# Approximate values from a learned model

Calculations on Cs2K2WS5 (P42/mnm, No. 136) with ML-r2SCAN meta-GGA yield a mean sound velocity v_m of 1.85 km s⁻¹.
Calculations on Zr10Sn3Sb3 (P-62m, No. 189) with ML-r2SCAN meta-GGA yield a mean sound velocity v_m of 2.62 km s⁻¹.
With ML-r2SCAN meta-GGA, we obtain for Ca2Rh4InGe3 (P-4m2) a mean sound velocity v_m of 2.50 km s⁻¹.
With ML-r2SCAN meta-GGA, we obtain for SnZrN2 (R-3m, No. 166) a mean sound velocity v_m of 3.54 km s⁻¹.
With ML-r2SCAN meta-GGA, we obtain for Sr2ScIn (Fm-3m) a mean sound velocity v_m of 2.40 km s⁻¹.
With ML-r2SCAN meta-GGA, we obtain for RaBe3O4 (P-62c, No. 190) a mean sound velocity v_m of 4.17 km s⁻¹.
With ML-r2SCAN meta-GGA, we obtain for Ta2Pt3S8 (Pbam, No. 55) a mean sound velocity v_m of 2.01 km s⁻¹.
With ML-r2SCAN meta-GGA, we obtain for LaPdPtGa (P-6m2, No. 187) a mean sound velocity v_m of 2.07 km s⁻¹.
Calculations on La4Ga2C9N18 (P-43n, No. 218) with ML-r2SCAN meta-GGA yield a mean sound velocity v_m of 3.04 km s⁻¹.
With ML-r2SCAN meta-GGA, we obtain for BaCa3Ge10O6N12 (P1, No. 1) a mean sound velocity v_m of 3.65 km s⁻¹.
With ML-r2SCAN meta-GGA, we obtain for Ca2Al4PdRu3Rh2 (P3m1, No. 156) a mean sound velocity v_m of 3.27 km s⁻¹.
Calculations on SnSr2Ag2 (P4/mbm) with ML-r2SCAN meta-GGA yield a mean sound velocity v_m of 2.04 km s⁻¹.